Estimates, from a fitted model

Columns: ML-estimated enthalpy of formation [eV/atom]; ML-estimated rigidity modulus [GPa]; ML-estimated linear thermal expansion coefficient [10⁻⁶/K]; ML-estimated coefficient of thermal conductivity [W/m·K]
cerium calcium iron oxide (Ce2CaFeO6): -3.21 65 10 3.6
manganese mercury oxide (MnHg2O4) (No. 13): -1.09 24.7 13 2.3
Na0.88Fe3O0.64V3.36: -0.38 61 13 9
NH4Ga(SO4)2: -1.32 20.8 21 1.5
magnesium aluminum silicide (Mg1.017AlSi0.113): -0.10 28.9 20 31
sodium copper mercury oxide (Na2Cu2Hg2O5): -0.96 21.1 16 2.1
HfSb0.5Cu2.5: -0.34 58 13 18
calcium barium cadmium oxide (Ca0.08Ba0.92CdO2): -2.14 39.9 14 1.6